Rough figures, taken from calculations and perturbed at random

Formula & Symmetry & Case & Method & Remark & Result \\
\hline
α-aluminium oxide & - & vacancy–Si defect pair (VO–SiAl) & approximate hybrid DFT (HSE06) & Si_Al–v_O can rearrange into a lower defect & (2+/+) level relative to the valence band maximum 3.29 eV \\
m-zirconium oxide & - & Si–N defect pair (SiZr–NO) & approximate hybrid DFT (HSE06) & - & (2+/-) level relative to the valence band maximum 2.63 eV \\
monoclinic hafnium dioxide & P21/c & N–C defect pair (NO–CO) & approximate hybrid DFT (HSE06) & a level of C_O–N_O may be missing & association energy for EF at midgap (positive = bound) 2.96 eV \\